| formula | symmetry | case | method | remark | result |
|---|---|---|---|---|---|
| orthorhombic ZnIr2 | Cmcm | - | ML-r²SCAN | - | predicted energy gap 0.00 eV |
| tetragonal Ag2ZnGeSe4 | I-4 | substitutional vanadium on the germanium site | ML-r²SCAN with HSE06 band edges | further charges may be stable | E(-/0) - E_VBM 0.90 eV |
| Si0.71875Ge0.1875Sn0.09375/Sn heterojunction, pseudomorphic on GaAs(110) | - | - | ML-HSE06+SOC | this method failed a lab check | CBM of Sn relative to Si0.71875Ge0.1875Sn0.09375 0.03 eV |
| rhombohedral Ta6C3N | R3 | neutral vacant nitrogen site (VN), in the nitrogen-rich limit | ML-r²SCAN | - | defect formation enthalpy ΔH_f 2.43 eV |
| tetragonal Fr2MoI2Cl4 | I4/mmm | - | ML-r²SCAN+U+rVV10 | - | m_h* 2.62 mₑ |
| MgBe2AlP3 | P63 | (10-10) surface | an ML model of the study of adsorption in HSE06 (starting from r²SCAN's structures) | - | ΔE_ads(OH) at the HSE06 level -0.64 eV |
| Ti14In2Ga7C8 | Pmm2 | (110) surface | an ML model of the study of adsorption in HSE06+D4 (starting from r²SCAN's structures) | - | ΔE_ads of H (HSE06-D4) -0.97 eV |
| triclinic CuAs10 | P-1 | (10-1) face, from the bulk band edges | ML-r²SCAN+rVV10 | - | VBM depth below vacuum 4.85 eV |